Output of a DFT surrogate for real and hypothetical materials (not calculations).

According to ML-r²SCAN+rVV10, AsSeBr in P2_1/c has a formation energy of -0.30 eV/atom.
At the ML-GGA-PBEsol level, the cobalt beryllium silicide Co3BeSi4 in P4/mmm shows a formation energy of -0.50 eV/atom.
According to ML-r2SCAN meta-GGA, the Zr-Ti-In compound Zr4TiIn3 in P4/mmm has a formation energy of -0.31 eV/atom.
At the ML-HSE06 hybrid DFT level, K4PbSi2Se6 in C2 shows a formation energy of -1.01 eV/atom.